Crystal  Symmetry  System  Functional  Result
Y<sub>6</sub>NO<sub>11</sub>  No. 167  -  ML-r2SCAN + spin-orbit coupling  r²SCAN bandgap including SOC 0.83 eV
Sr<sub>3</sub>CaPdO<sub>6</sub> (02-21)  No. 167  from the bulk band edges  ML-HSE06  E<sub>vac</sub> − E<sub>CBM</sub> 1.44 eV